Surrogate-model predictions

* Pnnm Zr2Se(010) on R-3m Sb2Te2Se(0001): estimated r²SCAN+rVV10 (remark: this method failed a lab check: work of separation) work of separation 1.81 J/m²
* HfN(100) (Fm-3m)/MgGeP2(110) (I-42d): estimated r²SCAN+rVV10 (remark: this method failed a lab check: work of separation) work of separation 1.76 J/m²
* Ni3Si(100) (Pm-3m)/TiC(100) (Fm-3m): estimated r²SCAN+rVV10 work of separation 3.8 J/m²
* Ti3AlC2(0001) (P63/mmc)/CsICl2(01-12) (R-3m): estimated r²SCAN+rVV10 (remark: this method failed a lab check: work of separation) work of separation 3.14 J/m²
* K(110) on an YB-terminated YB2(11−21) (aluminium diboride structure) substrate: estimated r²SCAN+rVV10 (remark: this method has passed no lab check, and failed one on pairs that react) work of separation 0.87 J/m²
* Cu(100) (Fm-3m)/Sr4As2O(101) (I4/mmm): estimated r²SCAN+rVV10 (remark: this method failed a lab check: work of separation) work of separation 1.34 J/m²
* Pbcn W2C(101) on Fm-3m TiC(100): estimated r²SCAN+rVV10 work of separation 4.17 J/m²
* YPtSb(110) (F-43m)/BiOBr(001) (P4/nmm): estimated r²SCAN+rVV10 work of separation 0.54 J/m²
* AlF3(10-14) (R-3c)/ZnSe(110) (F-43m): estimated r²SCAN+rVV10 work of separation 0.56 J/m²
* Zr2InN(10-10) (P63/mmc)/LiTl(110) (Pm-3m): estimated r²SCAN+rVV10 work of separation 1.34 J/m²
* NbIr(100) (P4/mmm)/PbF4(001) (I4/mmm): estimated r²SCAN+rVV10 (remark: this method failed a lab check: work of separation) work of separation 6.58 J/m²
* R-3c InF3(0001) on Pnma ScAlO3(110): estimated r²SCAN+rVV10 work of separation 1.6 J/m²
* ScAuSn(110) (F-43m)/ZrSe3(001) (P21/m): estimated r²SCAN+rVV10 work of separation 1.21 J/m²
* LaRu2(111) (Fd-3m)/Pm(0001) (P63/mmc): estimated r²SCAN+rVV10 work of separation 2.41 J/m²
* BaS(100) (Fm-3m)/CuPN2(101) (I-42d): estimated r²SCAN+rVV10 work of separation 1.78 J/m²
* SrO(100) (Fm-3m)/CuGaO2(01-12) (R-3m): estimated r²SCAN+rVV10 work of separation 0.83 J/m²